These calculated values have been blurred a little, so none is exact.

Modelling the InGaSb (In fraction 0.0625)/AlSb heterojunction on InAs(001) with approximate HSE06 + spin-orbit coupling, one finds that the ΔEv (In₀.₀₆₂₅Ga₀.₉₃₇₅Sb relative to AlSb) is about 0.39 eV.
Q: What is the approximate HSE06 metastable Ec − ε(5+/4+) for S on O's site next to interstitial N in monoclinic HfO2 (P21/c) (remark: S_O–N_i(+5) can rearrange into a lower defect; S_O–N_i(+5) may not be converged; S_O–N_i can rearrange into a lower defect; a level of S_O–N_i may be missing)? A: 4.52 eV.
In this work, the segregation energy from bulk In₀.₂₅Ga₀.₇₅N for tin substituted for gallium or indium at the interface between In₀.₂₅Ga₀.₇₅N and the GaN(0001) substrate (0.95×10¹⁴ per cm²) at the approximate r²SCAN level is about 0.0 eV.
The approximate r²SCAN number for the ΔE_seg (bulk Ge → interface) of Cu_i at the Ge/Si₀.₂₅Ge₀.₇₅(001) heterointerface (0.79×10¹⁴ per cm²) (remark: another sort of site lies lower; the alloy is an ordered stand-in) is about -0.2 eV.
Result for cubic CdSe(110) with a NiB(010) overlayer (remark: this method failed a lab check: a barrier's change between two metals on one substrate), approximate r2SCAN+rVV10 with HSE06 band edges level, electron barrier height: 0.1 eV.
The approximate r2SCAN+rVV10 with HSE06 band edges ΔEv (Cu₃TaS₄ relative to CaNb₂O₆) for Cu₃TaS₄(110) grown on CaNb₂O₆(010) is about 2.73 eV.
Note on the C impurity occupying Si site 2 in atomic plane 1 of an amorphous Ti₀.₅₀(Si,Ge)0.50 contact to Si₀.₅Ge₀.₅ (sample 13, neighbouring atoms: 2 Ti, 2 Ge and 1 Si): segregation energy relative to the bulk with approximate HSE06 + spin-orbit coupling is about -0.90 eV.
The approximate r²SCAN result for the unrelaxed work of separation of the interface between crystalline TiVN₂ and a-ZrO₂, interfacial oxygen 2 nm⁻² (remark: a learned potential made the glass) is 3.2 J m⁻².
The approximate HSE06 (VASP, unrelaxed) result for the segregation energy relative to the bulk of substitutional Al on Si site 5 (2 Ti and 3 Si neighbours) in plane 1 of the a-Ti₀.₅₀Si₀.₅₀/Si contact (wide sample 9) is -1.27 eV.
Density functional theory with approximate HSE06 + spin-orbit coupling puts the ΔEv (Ge relative to Zn₀.₉₃₇₅Cd₀.₀₆₂₅Se) for the Ge/ZnCdSe (Zn fraction 0.9375) heterojunction on Al₀.₁₈₇₅Ga₀.₈₁₂₅As(110) at about 1.48 eV.
This section concerns the complex formed by Zn-site Ga and Zn-site Sn in ZnO (zinc(II) oxide), whose metastable Ec − ε(2+/1+) in approximate HSE06 is 1.31 eV.
